Source of all values: a machine-learned model estimating the named method's output, not calculations or measurements. Some random noise has been added.

Within the surrogate DFT-HSE06 approximation, the binding energy of the complex for neutral defects (positive means attraction) for an Y(Cd)-Crᵢ pair in zinc-blende cadmium(II) telluride (F4̄3m) takes the value 1.1 eV.
For the H-Nb pair (H_C–Nb_C) in cubic diamond (C), the binding energy of the complex (positive means attraction) for neutral defects at the surrogate DFT-HSE06 level of theory is about 9.5 eV.
The binding energy (positive if they attract) (between neutral defects) that surrogate DFT-HSE06 assigns to the silver–ruthenium complex (Ag$_{i}$–Ru$_{Ti}$) in rutile (TiO$_2$) is about 2.4 eV.
Next is H at the As position next to a Na interstitial in cubic BAs (F-43m), where surrogate DFT-HSE06 puts the Eb for neutral defects (positive = bound) at 3.7 eV.
The predicted complex binding energy for neutral defects (positive = bound) for a complex of a Ga-site vacancy and Si incorporated on the Ga sublattice (V_Ga–Si_Ga) in zincblende gallium antimonide (F-43m, cubic), using surrogate DFT-HSE06, is 0.9 eV.
Question: For interstitial W next to interstitial Zn in alpha-SnO (P4/nmm), what is the pair binding energy for neutral pair from neutral constituents (positive = bound) in surrogate DFT-HSE06? Answer: about 0.87 eV.
Surrogate DFT-HSE06 puts the binding energy (positive if they attract) (between neutral defects) for the v_Ga-Sc_i complex in InGaZnO4 (P2/m, monoclinic, ordered alloy phase) at 9.1 eV.
For the (Te_C–Moᵢ) defect complex in 3C-carborundum, the surrogate DFT-HSE06 binding energy (positive if they attract) (between neutral defects) is 0.27 eV.
